Output of a DFT surrogate for materials that may not exist (not simulated directly)

Calculations on O vacancy (V_{O}) diffusion in Be12Si8BAsO24 (P-43m) (ion charge: -2, path: the easiest) with ML-HSE06 on a learned potential's paths yield a migration energy ΔEm of 1.93 eV.